Values estimated by a neural network for known or invented materials (not first-principles results)

Crystal, Symmetry, Case, Theory, Remark, Result
a-Te₇₃Sb₁₉Ga₈, -, -, ML-hybrid DFT (HSE06), a learned potential made the glass, estimated gap without tail states 1.17 eV
Fr₂TlYF₆, #225, -, ML-DD-r2SCANH with spin-orbit coupling, -, estimated band gap 7.88 eV
NbGe, #65, (010) face, ML-RPBE, -, adsorption energy of H by RPBE 0.03 eV
SrPbMo₂Se₆, #160, -, ML-r2SCANh, without LO-TO splitting, highest zone-center phonon 297 cm⁻¹
V₂O₅ (001) (shcherbinaite structure) covered by Bi (0001), -, -, ML-r2SCAN+rVV10 with HSE06 band edges, -, electron barrier 0.55 eV
Pnma TiSi(110) on Cmc21 ZrGeTe4(010), -, -, ML-r2SCAN+rVV10, this method failed a lab check, work of separation 0.85 J/m²
amorphous CaO/P₂O₅-doped SiO₂ (18.1 mol% CaO and 6.4 mol% P₂O₅), -, -, ML-r2SCAN with HSE06's shift, a learned potential made the glass; this method failed a lab check, estimated Tauc gap 7.10 eV
a-La₀.₄₁Y₀.₂₇Ti₀.₂₁Sr₀.₁₁O₀.₄₈N₀.₇₂, -, -, ML-r2SCAN+rVV10, a learned potential made the glass, Young's modulus 79 GPa
WIn₄, #8, -, ML-DFT (r2SCAN), -, plasma frequency 2.68 eV
CsTlCu₆Te₄, #1, -, ML-DFT (r2SCAN), -, electron effective mass 0.39 electron masses
AlZrMoNi, #216, -, ML-DFT (r2SCAN), -, formation energy -0.30 eV per atom
a-S₄₈Si₂₃Ag₂₁Sn₈, -, -, ML-r2SCAN+rVV10, a learned potential made the glass, Young's modulus 34.5 GPa
PbTh₇O₁₆, #225, -, ML-hybrid DFT (HSE06), -, estimated band gap 3.19 eV
TlGaO₂, #17, -, ML-DFT (r2SCAN), -, estimated band gap 2.74 eV
Ca12Y3Ag3Sb4Pd4, P2/m, -, ML-DFT-PBEsol, -, shear modulus 22.9 GPa
Mo(110) on PbO(001) (litharge structure), -, -, ML-r2SCAN+rVV10, this method failed a lab check, work of separation 1.04 J/m²
Hf2TiC3, P-3m1, (0001) surface, ML-DFT (r2SCAN), -, work function 3.25 eV
"a-Al₂O₃-Y₂O₃ (30 mol% Y₂O₃, balance Al₂O₃)", -, -, ML-DFT (r2SCAN), a learned potential made the glass, static dielectric constant 11.5
AlP₃O₆N₂, #5, "neutral O vacancy, oxygen chemical potential at its upper limit", ML-hybrid DFT (HSE06), -, formation energy 4.03 eV
TiO(CO₃), #43, for T = 300 K, ML-DFT (r2SCAN), -, isotopically pure lattice thermal conductivity 2.93 W/(m K)
CsAuTiSe₃, #12, -, ML-r2SCAN+rVV10, -, estimated band gap 0.83 eV
Al8In12Sb6As5P9, P-1, "neutral As vacancy, As-rich", ML-DFT (r2SCAN), -, formation energy 2.95 eV
WCo₃, #139, (001) face, ML-DFT (r2SCAN), -, work function 4.52 eV
amorphous Ge62Al38 oxide, -, -, ML-DFT (r2SCAN), a learned potential made the glass, formation energy -2.45 eV/atom